Values estimated by a neural network for real and hypothetical materials (not first-principles results).

With ML-DFT-HSE06, we obtain for CeScO2Se (space group P4mm) a high-frequency dielectric constant of 4.76.

Calculations on Pb3MnO5 (space group P2/m) with ML-DFT-HSE06 yield a high-frequency dielectric constant of 5.93.

With ML-DFT-r2SCAN, we obtain for ZnInAlO4 (space group Cmcm) a high-frequency dielectric constant of 3.69.

Calculations on C10H10BiN11 (space group Cmc21) with ML-DFT-r2SCAN yield an electronic contribution to the dielectric constant from r2SCAN of 3.22.

Calculations on GaInS3 (space group Cmc21) with ML-DFT-HSE06 yield a high-frequency dielectric constant of 5.77.

Calculations on TaCr2SbO8 (space group P2/m) with ML-HSE06, on the structure from r²SCAN+U yield a high-frequency dielectric constant of 4.77.

Calculations on ordered Mg0.25Cd0.75Se (space group Pmn21) with ML-DFT-r2SCAN yield an electronic contribution to the dielectric constant from r2SCAN of 5.62.

Calculations on RaMnH9 (space group P63/mmc) with ML-DFT-r2SCAN yield an electronic contribution to the dielectric constant from r2SCAN of 3.72.

With ML-DFT-r2SCAN, we obtain for Ra3SrMg4F16 (space group Cm) a high-frequency dielectric constant of 2.24.

With ML-DFT-r2SCAN, we obtain for Cs3BiPbS4 (space group Pmn21) an electronic contribution to the dielectric constant from r2SCAN of 4.29.

With ML-DFT-r2SCAN, we obtain for Cs3(NH3)4F3 (space group I-43d) a high-frequency dielectric constant of 2.30.

With ML-DFT-HSE06, we obtain for WSe5SN2 (space group P321) a high-frequency dielectric constant of 6.96.

Calculations on GaSi3GeSe7 (space group Cm) with ML-r²SCAN and r²SCAN+rVV10 yield a high-frequency dielectric constant of 6.89.

Calculations on Mg3Tl4As2H4O8 (space group Pc) with ML-DFT-r2SCAN yield an electronic contribution to the dielectric constant from r2SCAN of 4.41.

Calculations on Rb2SrV4O12 (space group P4/mmm) with ML-DFT-r2SCAN yield a high-frequency dielectric constant of 3.09.

With ML-DFT-r2SCAN, we obtain for CaAg2TiS4 (space group I-42m) a high-frequency dielectric constant of 6.42.